1. YScV<sub>2</sub>O<sub>8</sub> in I-4m2: ML-DFT (r2SCAN) mean electron mass 1.11 m_e
2. zirconium silicon sulfide/ML molybdenum ditelluride junction: ML-r2SCAN+rVV10 with HSE06 band edges (remark: this method failed a lab check) electron barrier 1.06 eV
3. melt-quenched amorphous Ge<sub>0.79</sub>La<sub>0.21</sub>O<sub>x</sub>N<sub>y</sub> (N/(N+O) = 0.32): ML-r2SCAN with HSE06's shift (remark: a learned potential made the glass; this method failed a lab check) estimated Tauc gap 3.74 eV
4. rhombohedral NaInS<sub>2</sub>(10-11)/cubic calcium telluride (100) heterojunction: ML-r2SCAN+rVV10 with HSE06 band edges valence offset (film less substrate) -1.62 eV
5. HfMo<sub>2</sub>O<sub>8</sub> in C2/c, Br atom occupying an O lattice site, under the most favorable growth conditions for the defect: ML-r2SCAN with HSE06 band edges (remark: further charges may be stable) formation energy with Fermi level in mid gap 0.90 eV
6. magnesium(0001) bonded to zinc tungstate (010) (wolframite type): ML-r2SCAN+rVV10 (remark: this method failed a lab check) work of separation 1.01 J/m²
7. Ge<sub>3</sub>PtRh<sub>3</sub>Au in Cm: ML-DFT (r2SCAN) bulk modulus 174 GPa
8. PtAgSn2 in P-3m1: ML-DFT (r2SCAN) energy of formation -0.29 eV/atom
9. SrTh<sub>3</sub>As<sub>4</sub> in Pmmm: ML-r2SCAN+rVV10 bulk modulus 88 GPa
10. cubic niobium carbide (100)/cubic magnesium aluminate (100) junction: ML-r2SCAN+rVV10 (remark: this method failed a lab check) work of separation 1.71 J/m²
11. ScTeS in C2/m: ML-DFT (r2SCAN) phonon-limited resistivity at 300 K 49 μΩ cm
12. Lu<sub>0.6</sub>B<sub>0.4</sub>O<sub>1.5</sub>/4H-SiC stack: ML-r2SCAN with hybrid band edges (remark: a learned potential made the glass; this method failed a lab check) electron barrier 1.09 eV